{"compound": "Pd4CuTe", "space_group": "Cmcm, No. 63", "method": "ML-PBEsol+SOC", "electrical resistivity at 300 K [μΩ cm]": 25.8}
{"compound": "C10H11BrO2", "space_group": "P2_1, No. 4", "method": "ML-r2SCAN", "ε(0)": 3.79}
{"compound": "YCuO2(11-20)/MgO(100)", "method": "ML-r²SCAN+rVV10", "remark": "this method failed a lab check", "work of separation (WoS) [J m-2]": 0.92}
{"compound": "InGaAs (In fraction 0.3125)–InAlP (In fraction 0.5625) heterointerface on GaAs(110)", "method": "ML-HSE06+SOC", "remark": "this method failed a lab check", "Ev(In0.3125Ga0.6875As) - Ev(In0.5625Al0.4375P) [eV]": 0.83}
{"compound": "NaSbO3–AgTa0.5Nb0.5O3 heterointerface on SrTiO3(001)", "method": "an ML model of a dielectric-dependent hybrid+SOC", "remark": "this method failed a lab check", "Ec(AgTa0.5Nb0.5O3) - Ec(NaSbO3) [eV]": 0.84}
{"compound": "I4/mcm Hf2Si(001) on I4/mcm W5Si3(110)", "method": "ML-r²SCAN+rVV10", "remark": "this method failed a lab check", "work of separation (WoS) [J m-2]": 4.88}
{"compound": "melt-quenched amorphous Ge17Sb20Te63", "method": "ML-r²SCAN+D3", "remark": "a learned potential made the glass", "per-atom formation energy [eV atom⁻¹]": 0.02}
{"compound": "film of KMgF3(110) on BeTe(110)", "method": "ML-r²SCAN+rVV10 with HSE06 band edges", "Ev(KMgF3) - Ev(BeTe) [eV]": -6.56}
{"compound": "film of PtF4(100) on hexagonal MoTe2(0001)", "method": "ML-r²SCAN+rVV10 with HSE06 band edges", "Ev(PtF4) - Ev(MoTe2) [eV]": -1.75}
{"compound": "Mg2MnPbO4(112) surface", "space_group": "I-4m2, No. 119", "method": "an ML model of the study of adsorption in HSE06+D4 (starting from r²SCAN's structures)", "energy of adsorption of nitrogen from D4-corrected HSE06 [eV]": 1.50}
{"compound": "MgSTe (Te fraction 0.6875)–MgTe heterointerface on CdS0.3125Te0.6875(001)", "method": "ML-HSE06+SOC", "remark": "this method failed a lab check", "Ev(MgS0.3125Te0.6875) - Ev(MgTe) [eV]": -0.08}
{"compound": "Mo9S11(12-30) surface", "space_group": "P6_3/m, No. 176", "method": "ML-r2SCAN", "work function [eV]": 5.48}
{"compound": "EuAg4SnAs2", "space_group": "P6_3/mmc, No. 194", "method": "ML-HSE06", "estimated energy gap [eV]": 0.00}
{"compound": "W3Si(510) surface", "space_group": "P4_2/n, No. 86", "method": "ML-r²SCAN+rVV10", "work function [eV]": 4.58}
{"compound": "CuZn(110)/1L PdS2 junction", "method": "ML-r²SCAN+rVV10", "unrelaxed separation energy per unit area [J m-2]": 1.00}
{"compound": "Cr3Cd3Fe9Cu15O40", "space_group": "P2_1/c, No. 14", "method": "ML-GW (G0W0@r²SCAN)", "estimated energy gap [eV]": 1.02}
{"compound": "film of SnO2(100) on Li2O(111), fit 2", "method": "ML-r²SCAN+rVV10 with HSE06 band edges", "Ev(SnO2) - Ev(Li2O) [eV]": -2.48}
{"compound": "DyBr2Cl", "space_group": "C2/m", "method": "ML-HSE06", "ε∞": 3.08}
{"compound": "melt-quenched amorphous 51.3SnO2·41.7ZrO2·7In2O3", "method": "ML-r2SCAN", "remark": "a learned potential made the glass", "dielectric constant κ (static)": 17.4}
{"compound": "NaFe2Nb3O12", "space_group": "P-1, No. 2", "method": "ML-HSE06, on the structure from r²SCAN+U", "ε∞": 5.00}
{"compound": "AcYPu2O10", "space_group": "Pccm, No. 49", "method": "ML-r²SCANh", "estimated energy gap [eV]": 2.53}
{"compound": "Ba2Mg6HgS7O18", "space_group": "R-3", "method": "ML-r²SCAN+rVV10", "shear modulus of elasticity [GPa]": 39.1}
{"compound": "Zr5Si3Sb", "space_group": "P6_3/mcm, No. 193", "method": "ML-r2SCAN", "estimated energy gap [eV]": 0.00}
{"compound": "amorphous Ge37Se46S17", "method": "ML-r²SCAN+D3", "remark": "a learned potential made the glass", "estimated energy gap excluding band tails [eV]": 1.70}
{"compound": "Ca2BrCl3", "space_group": "R-3m", "system": "interstitial Br", "method": "ML-HSE06", "remark": "further charges may be stable", "acceptor level (0/-1) above Ev [eV]": 2.44}
{"compound": "Zr2SbSeS", "space_group": "P-3m1, No. 164", "method": "ML-r²SCAN+rVV10", "bulk modulus B0 [GPa]": 48.9}
{"compound": "film of BaMg2Sb2(0001) on Zr2N2S(0001)", "method": "ML-r²SCAN+rVV10 with HSE06 band edges", "Ev(BaMg2Sb2) - Ev(Zr2N2S) [eV]": 1.17}
{"compound": "Ir(001) on CaSnO3(001) (orthorhombic perovskite structure)", "method": "ML-r²SCAN+rVV10 with HSE06 band edges", "electron barrier height [eV]": 1.13}
{"compound": "RbBaLuSeO6", "space_group": "F-43m", "method": "ML-r2SCAN", "estimated energy gap [eV]": 2.12}
{"compound": "film of WN(10-10) on K2PtS2(001)", "method": "ML-r²SCAN+rVV10 with HSE06 band edges", "remark": "this method failed a lab check", "electron barrier height [eV]": 2.01}
{"compound": "amorphous Ga94Al6 oxide", "method": "ML-r²SCAN+rVV10", "remark": "a learned potential made the glass", "density [g/cc]": 5.13}
{"compound": "amorphous Ge46S36Te18", "method": "ML-r²SCAN+rVV10", "remark": "a learned potential made the glass", "density [g/cc]": 4.23}